Surrogate-model predictions.

ML-r²SCAN with HSE06 band edges run on AuGa deposited on c-BN(001) (remark: this method failed a lab check) finished: n-SBH = 3.16 eV
ML-r²SCAN with HSE06 band edges run on PdZn deposited on Cd2SeTe(001) (remark: this method failed a lab check) finished: n-SBH = 0.01 eV
ML-r²SCAN with HSE06 band edges run on YCu5 deposited on InGaAs2(110) (remark: this method failed a lab check) finished: n-SBH = -0.22 eV
ML-r²SCAN with HSE06 band edges run on PtSb deposited on β-Ga2O3(001) (remark: this method failed a lab check) finished: n-SBH = 1.20 eV
ML-r²SCAN with HSE06 band edges run on TiGa3 deposited on AlN(000-1) (remark: this method failed a lab check) finished: n-SBH = 2.03 eV
ML-r²SCAN with HSE06 band edges run on Rh2Si deposited on GaN(0001) (remark: this method failed a lab check) finished: n-SBH = 1.22 eV
ML-r²SCAN with HSE06 band edges run on Fe2P deposited on Ge(100) (remark: this method failed a lab check) finished: n-SBH = 0.54 eV
ML-r²SCAN with HSE06 band edges run on PdSn3 deposited on ZnO(0001) (remark: this method failed a lab check) finished: n-SBH = -0.14 eV